Estimated by a model fitted to DFT

With estimated HSE06, we obtain for a vanadium interstitial defect paired with a substitutional Sn impurity in diamond cubic elemental silicon (Fd3̄m) a binding energy (positive if they attract) (Sn_Si(0) + vanadium_i(+1) → Sn_Si–vanadium_i(+1)) of 0.17 eV. Calculations on a nearest-neighbor pair of oxygen on the nitrogen site and niobium at a gallium site in wurtzite GaN with ML-estimated HSE06 yield a binding energy (positive if they attract) (Nb_Ga(+2) + O_N(+1) → Nb_Ga–O_N(+3)) of -1.28 eV.